Estimates, from a fitted model

For each compound: ML-estimated volume per atom [Å³]; ML-estimated characteristic Debye temperature [K]; ML-estimated polycrystalline shear modulus [GPa]; ML-estimated tensile modulus [GPa]
TbRuSi, 18.48 310 59 152
EuPdPb3, 26.9 138 17.4 47.3
RbPrCdTe3, 36.8 142 12.0 30.1
LiMg2AlGe2, 19.74 456 47.6 105
MoF2 [Cmce], 13.89 271 21.2 54
Te7H6ClNO4S, 18.37 183 9.6 24.2
VBaSeO5Cl, 16.87 278 19.6 50
Be2CdBH3O3, 9.85 403 25.8 66
trigonal La6ZnSn2S14 [P3, #143], 24.0 270 26.0 68
K2SrV2O7, 16.52 316 18.0 46.0
YAgSeS3, 22.0 246 23.1 60
LiCuGe2PO6, 12.61 398 31.6 81
Nd4Al7Ge5, 20.7 345 45.2 113
CuIn0.5Cd0.5Se2, 24.2 216 20.3 55
ScN5O14, 13.53 284 10.1 24.9
Rb4As21Br, 29.5 172 10.6 26.6
Eu0.95Te0.05Mg5, 27.5 285 18.8 45.0
NaPrS2, 24.4 294 27.3 68
AsNF2, 15.82 183 6.6 16.7
cubic SrMgCoF4 [P213, #198], 13.58 419 37.0 93
H2GeO3, 9.24 473 33.8 84
Mn3Er5Ag3Ge4, 19.73 278 52 131
MoIn2O6, 12.07 444 66 176
Sr4FeAs2S6F4, 20.5 277 23.0 58
triclinic Sr13Gd2 [P-1, #2], 52.1 137 6.4 15.4
ErSb2ClO4, 15.80 326 38.8 97
Sr5Ga2O8, 15.22 397 49.3 123
Rb1.4Cs0.6CuCl2Br2 [Cmce], 31.2 138 6.9 18.4
Rb2Pd3S4, 24.4 165 9.5 24.9
ErH2CO3F3, 10.50 351 24.1 61
CoH2F2O, 9.63 417 24.6 62
Co2Te1.8Se1.2O8, 14.13 298 25.5 64